compound	symmetry	theory	E_f [eV/atom]
V2CAs2	R-3m, #166	ML-vdW-DF3-opt2	-0.37